Surrogate-model predictions

Crystal & Space group & System & Functional & Pair binding energy (neutral defects, isolated defects minus complex) [eV] \\
\hline
rutile titanium dioxide & P4$_2$/mnm & oxygen–lithium defect pair ($\mathrm{O_{Ti}}$–$\mathrm{Li_{i}}$) & estimated hybrid DFT (HSE06) & 1.39 \\